Estimated by a model fitted to DFT

compound  method  remark  work of separation [J/m²]
Pm-3m ScAl3(111) on Pm-3m BaNbO3(100)  surrogate r²SCAN+rVV10  -  1.77
I4/mmm TiGa3(001) on Fm-3m Cu(110)  surrogate r²SCAN+rVV10  -  2.97
ruthenium diboride-structured RuB2 (110)/Ba (110) interface  surrogate r²SCAN+rVV10  this method has passed no lab check, and failed one on pairs that react  2
Co2Si-structured Ni2Si (101)/Ga (010) interface  surrogate r²SCAN+rVV10  this method has passed no lab check, and failed one on pairs that react  2.66
CuGaO2 (01-12) with a CoGa3 (001) overlayer  surrogate r²SCAN+rVV10  this method failed a lab check: work of separation  1.38
Zr3O (0001) with a WN (10-12) overlayer  surrogate r²SCAN+rVV10  -  4.52
SrTiN2 (001) with a Pd3Sn (110) overlayer  surrogate r²SCAN+rVV10  this method failed a lab check: work of separation  1.95
ZrB12 (111) with a TmTl (111) overlayer  surrogate r²SCAN+rVV10  -  3.39
Mn5Si3-structured Ti5Si3 (10−10)/Na (110) interface  surrogate r²SCAN+rVV10  this method has passed no lab check, and failed one on pairs that react  1.25
C40-structured TaSi2 (10−11)/Mo (110) interface  surrogate r²SCAN+rVV10  this method has passed no lab check, and failed one on pairs that react  4.29
Co2Si (100) with a MnPt (110) overlayer  surrogate r²SCAN+rVV10  -  4.27
Cd (0001) with a LuMg (110) overlayer  surrogate r²SCAN+rVV10  -  1.86
BaZrO3 (110) with an Ir (100) overlayer  surrogate r²SCAN+rVV10  this method failed a lab check: work of separation  1.86
CaMg2Bi2 (0001) with an YP (100) overlayer  surrogate r²SCAN+rVV10  this method failed a lab check: work of separation  1.05
FePt (101) with a Hf5Te4 (110) overlayer  surrogate r²SCAN+rVV10  -  2.04
I4/mcm Ta2B(101) on P-3m1 CaZn2P2(10-11)  surrogate r²SCAN+rVV10  this method failed a lab check: work of separation  2.68
cubic CdS (110) with a Mo5Si3 (110) overlayer  surrogate r²SCAN+rVV10  this method failed a lab check: work of separation  2.04
Pbcn W2C(010) on Pnnm RuAs2(001)  surrogate r²SCAN+rVV10  this method failed a lab check: work of separation  3.55
I4/m Ti5Se4(110) on P6/mmm ScB2(11-20)  surrogate r²SCAN+rVV10  -  1.87
C2/m TaAs2(20-1) on Pm-3m TbHg(100)  surrogate r²SCAN+rVV10  -  2.9
Ca3WO6 (001) with a Ru (0001) overlayer  surrogate r²SCAN+rVV10  this method failed a lab check: work of separation  1.42
Pnnm InS(100) on F-43m CdS(110)  surrogate r²SCAN+rVV10  -  0.59
Sn (110) with an IrO2 (110) overlayer  surrogate r²SCAN+rVV10  -  2.16
PdCoO2 (01-15) with an In (101) overlayer  surrogate r²SCAN+rVV10  -  2.59
YB12 (100) with a Nb3Te4 (10-10) overlayer  surrogate r²SCAN+rVV10  -  1.72
rhenium diboride-structured ReB2 (10−10)/AgMg (110) interface  surrogate r²SCAN+rVV10  this method has passed no lab check, and failed one on pairs that react  3.04
Pnma Ca2Si(100) on P63/mmc Al5C3N(0001)  surrogate r²SCAN+rVV10  -  0.74
Os (10-10) with an Al (110) overlayer  surrogate r²SCAN+rVV10  -  4.08
ZrSi (001) with a Hf3AlN (001) overlayer  surrogate r²SCAN+rVV10  -  2.84
Ru (0001) with a TaB2 (10-11) overlayer  surrogate r²SCAN+rVV10  -  4.21
Pm-3m Ti3InN(100) on P-3m1 Ta2C(10-10)  surrogate r²SCAN+rVV10  -  5.04
Ti2C (100) with a TiRe (110) overlayer  surrogate r²SCAN+rVV10  -  4.28